Surrogate-model predictions

cubic Sc2O3 (Ia-3), Lu on Sc's site next to W on Sc's site by estimated HSE06 hybrid DFT (remark: shallow levels aren't counted) => (0/+1) donor level above the valence band 4.69 eV
wurtzite beryllia (#186), Ga-B pair (Ga(Be)–B(Be)) by estimated HSE06 hybrid DFT (remark: shallow levels aren't counted) => (−5/−4) transition level above the valence band 9.36 eV
hafnia (#29), Mn-Li pair (Mn(i)–Li(Hf)) by ML-predicted HSE06 hybrid DFT (remark: shallow levels aren't counted) => (−6/−4) transition level above the valence band 6.07 eV
4H-silicon carbide, F-S pair (F(i)–S(Si)) by estimated HSE06 hybrid DFT (remark: shallow levels aren't counted) => (0/+1) donor level above the valence band 2.35 eV
low quartz (silicon dioxide), K-F pair (K(i)–F(i)) by estimated HSE06 hybrid DFT (remark: shallow levels aren't counted) => (−2/0) transition level above the valence band 7.41 eV
silicon, Na-vacancy pair (Na(i)–Va(Si)) by ML-predicted HSE06 hybrid DFT (remark: shallow levels aren't counted) => (0/+1) donor level above the valence band 0.23 eV
alpha-aluminum oxide, Ni-Fe pair (Ni(i)–Fe(Al)) by surrogate HSE06 hybrid DFT (remark: shallow levels aren't counted) => (−3/−2) triple acceptor level above the valence band 7.97 eV
HZO (#7), K-Sr pair (K(i)–Sr(Zr)), alloy with ordered site occupancy by estimated HSE06 hybrid DFT (remark: shallow levels aren't counted) => (−1/+1) transition level above the valence band 1.14 eV